Output of a DFT surrogate for real and hypothetical materials:

Er2SnI2 [R-3m] was studied in ML-r²SCAN+rVV10 (remark: 4f levels left out), where its predicted band-gap energy equals 0.11 eV.
Within ML-r²SCAN+rVV10, Ag₂Au₃Li₆Se₁₀ [P1] is found to have a predicted band-gap energy of 0.00 eV.
Within ML-r²SCAN+U, NiO₄Tm₂ [Pbca] (remark: 4f levels left out) is found to have a predicted band-gap energy of 3.46 eV.
Al₃Ho₂Ni₂ScY [R3m] was studied in ML-r2SCAN (remark: 4f levels left out), where its predicted band-gap energy equals 0.00 eV.
Within ML-r²SCAN+U, Ba₂Nb₃O₁₂W [R3̄m] is found to have a predicted band-gap energy of 1.17 eV.
Within ML-r2SCAN, As₂NaNiPaS₁₁Se₃ [P1̄] is found to have a predicted band-gap energy of 0.99 eV.
As₄Hf₂MgO₁₄ [P2₁/c] was studied in ML-r²SCAN+U, where its predicted band-gap energy equals 4.70 eV.
Within ML-r²SCAN+rVV10, In₃Te₈Y₄ [C2/m] is found to have a predicted band-gap energy of 0.00 eV.
Within ML-r2SCAN, As₂Hg₄PRb [P4/mmm] is found to have a predicted band-gap energy of 0.00 eV.
Within ML-r²SCAN+rVV10, C₂₀H₁₈Cr [Cc] is found to have a predicted band-gap energy of 2.41 eV.
Within ML-TASK, Al3Zn3Ga3Se10S14 [I-4] is found to have a predicted band-gap energy of 2.29 eV.
Within ML-r2SCAN, LaSc₂Sn [Cmcm] is found to have a predicted band-gap energy of 0.00 eV.
Al₂Ca₅Si [I4/mcm] was studied in ML-r2SCAN, where its predicted band-gap energy equals 0.00 eV.
Within ML-r2SCAN, Mn₃Ni [Pm3̄m] is found to have a predicted band-gap energy of 0.00 eV.
Within ML-r2SCAN, Fr₂K₄Mn₂O₅ [C2/m] is found to have a predicted band-gap energy of 1.20 eV.
Within ML-r²SCAN+rVV10, Ni₃P₃Ti₂ [C2/m] is found to have a predicted band-gap energy of 0.00 eV.
Within ML-r2SCAN, LiPd2H4 [P63mc] is found to have a predicted band-gap energy of 0.00 eV.
Within ML-r²SCAN+rVV10, BiSnZr₂ [P6₃/mmc] is found to have a predicted band-gap energy of 0.00 eV.
Br₄Cl₄Ga₂Zn [C2/m] was studied in ML-r²SCAN+U+rVV10, where its predicted band-gap energy equals 3.79 eV.
Within ML-LDA, Hf₅S₂ [C2/c] is found to have a predicted band-gap energy of 0.00 eV.
Within ML-r²SCAN+U, Cr₂KO₆Os [P6₃22] is found to have a predicted band-gap energy of 1.50 eV.
Within ML-r2SCAN, IrMg₆NiRh₄Sn₆ [P2] is found to have a predicted band-gap energy of 0.00 eV.
Within ML-r2SCAN, Ba₄LiO₁₁Sb₃ [Fmmm] is found to have a predicted band-gap energy of 0.79 eV.
N₈Ni₃Sr₃W₂ [P2₁2₁2₁] was studied in ML-r2SCAN, where its predicted band-gap energy equals 0.99 eV.